Estimates, from a fitted model

# ML-estimated lattice parameter [Å]; ML-estimated bulk modulus [GPa]; ML-estimated thermal conductivity [W/m·K]; ML-estimated point of fusion [K]; ML-estimated coefficient of linear thermal expansion [10⁻⁶/K]
LuSeF [P6₃/mmc, #194] | 4.053 71 4.2 1900 10.0
Ni₃S [I-4, #82] | 7.39 150 9 1200 13.0
Sr₂GaSe₃ [R-3m, #166] | 7.01 41 1.5 1400 14.6
TiLuSn₄ [P6₂22, #180] | 6.243 80 20 1300 14.7
Sr1.6Mg0.4GeS4 [Fd-3m] | 10.10 47 1.1 1400 13.8
ZnGd₀.₁Ga₁.₉O₄ [Fd-3m, #227] | 8.58 190 7.8 2000 7.2
Sb₆PPt [Im-3, #204] | 8.61 73 1.5 860 11.7
EuAgSn₂ [P4/nmm, #129] | 4.912 52 13 1100 17.9
TcBi₃Se₈ [P2₁3, #198] | 6.36 38 0.8 1000 12.7
Ba2NdNbS6 [Fm-3m] | 9.08 65 0.8 1800 12.0
Zn₆Br₃O₂ [Ia-3d, #230] | 9.95 37 1.3 850 19.2
Ba₂VF₆ [P4₂/mnm, #136] | 5.965 58 1.6 1400 17.9
LiBi₄Ru [I4/mcm, #140] | 8.13 50 8 790 18.7
Ca₃Co₀.₂₅Fe₀.₇₅O₄F [P-43m, #215] | 6.163 120 3.4 1800 11.4
Ba₂CoRuO₆ [Fm-3m, #225] | 6.81 120 2.4 1700 11.2
Lu₀.₃₇Pr₀.₆₃VO₄ [I4₁/amd, #141] | 7.32 120 6.2 2000 4.4
Pr₃LaN [Pm-3m, #221] | 4.856 53 13 1500 10.9
Nb₀.₁₅Ge₀.₈₅ [Im-3m, #229] | 6.085 100 18 1000 12.6
LiV₃S₂O₁₂ [P6₃, #173] | 7.61 54 2.6 1100 13.9
Ta₀.₉₈Ni₀.₀₂ [Im-3m, #229] | 3.483 200 46 3100 6.8
KCo2P2 [I4/mmm] | 3.699 60 19 1300 18.9
DyCu₃Cr₄O₁₂ [Im-3, #204] | 7.41 210 4.5 1700 8.6
Mn₃In₂Ge₃O₁₂ [Ia-3d, #230] | 11.35 150 4.2 1700 6.7
Na₃SrMnN₃ [R-3, #148] | 6.84 55 3.0 1200 20.2